Estimates for ideal, clean interfaces

Within ML-r2SCAN+rVV10, Ni3Se2(01-12)/CoPt(100) is found to have an interfacial work of separation of 2.34 J/m².

SrMg2As2(0001)/PbI2(0001) [4H polytype] was studied in ML-r2SCAN+rVV10, where its interfacial work of separation equals 0.28 J/m².